double perovskite La2NiTiO6, neutral vacant Ti site (Va(Ti)), under titanium-rich conditions; ML-r2SCAN+U; formation enthalpy 13.44 eV
Ag2BiO4 [No. 10], neutral vacant O site (Va(O)), under oxygen-rich conditions; ML-r2SCAN; formation enthalpy 0.58 eV
NdAgIn5 [No. 123], neutral vacant Ag site (Va(Ag)), under silver-rich conditions; ML-r2SCAN; formation enthalpy 0.35 eV
La5Si3N9 [No. 64], neutral vacant N site (Va(N)), under nitrogen-rich conditions; ML-r2SCAN; formation enthalpy 3.64 eV
V2FeIr [P4/mmm], neutral Ir vacancy, Ir-rich; ML-r2SCAN; formation enthalpy 2.94 eV
Th8Mn3O4S [No. 166], neutral vacant Th site (Va(Th)), under thorium-rich conditions; ML-r2SCAN+rVV10; formation enthalpy 2.29 eV
Mn2Pt5Al [No. 65], neutral vacant Pt site (Va(Pt)), under platinum-rich conditions; ML-r2SCAN; formation enthalpy 1.82 eV
Sr3PbCl8 [No. 139], neutral vacant Pb site (Va(Pb)), under lead-rich conditions; ML-r2SCAN+rVV10; formation enthalpy 6.38 eV
MgAlZn2Rh2 [P1], neutral Zn vacancy, Zn-rich; ML-r2SCAN; formation enthalpy 1.17 eV
Ca6SiGeO2 [Pm-3m], neutral O vacancy, O-rich; ML-r2SCAN; formation enthalpy 7.24 eV
Ag2BaZn3Ga2S8 [No. 1], neutral vacant Ag site (Va(Ag)), under silver-rich conditions; ML-r2SCAN; formation enthalpy 1.22 eV
Ti25Mo5As29 [P4], neutral As vacancy, As-rich; ML-r2SCAN; formation enthalpy 1.86 eV
MgZn2Se3 [No. 44], neutral vacant Se site (Va(Se)), under selenium-rich conditions; ML-r2SCAN+rVV10; formation enthalpy 4.02 eV
PtCu7H6 [No. 166], neutral vacant Cu site (Va(Cu)), under copper-rich conditions; ML-r2SCAN; formation enthalpy 0.12 eV
TiRhY [No. 62], neutral vacant Y site (Va(Y)), under yttrium-rich conditions; ML-r2SCAN; formation enthalpy 2.83 eV
Sr2Ca4Pd3O12 [I-42d], neutral Ca vacancy, Ca-rich; ML-r2SCAN; formation enthalpy 8.33 eV